Estimates, from a fitted model

For each compound: ML-estimated volume per atom [Å³]; ML-estimated bulk modulus B [GPa]
Rb₃YbCSO₇ is 16.8, 42.6
C₅H₄BrCuN is 12.3, 15.0
La2Ni5O3 is 13.7, 126
RbPbAs2FO7 is 15.8, 35.0
tetragonal ordered RbAl₀.₅Ga₀.₅Se₂ [No. 82] is 30, 21.1
K₀.₂Rb₀.₈EuH₃ is 19.3, 19.3
Sr₈In₄O₃Bi₅ is 29, 40.1
GdH₅C₄SeN₂O₇ is 10.7, 35.3
PH8CN3O4 is 9.1, 17.5
Er₃Ti₃O₁₀F is 11.5, 198
Tl₄H₂RuN₆O₁₃ is 14.4, 21.7
Sn₃ZrSb₅ is 27, 60
orthorhombic Ba₂Sc₂CuPtO₈ [No. 62] is 13.4, 126
Fe₃NdO₁₅Sr₄Ta₂ is 12.8, 161
RbAuO is 24, 30.5
Pb3AlSe4Br is 28, 28.5